Machine-learning estimates, not calculations

Compound	Theory	Remark	Work of separation [J/m²]
film of L12 PaIr3(111) on cubic V3Ge(100)	ML-r2SCAN+rVV10	-	4.3
film of hexagonal Zr(10-11) on cubic SrF2(110)	ML-r2SCAN+rVV10	this method failed a lab check: work of separation	0.9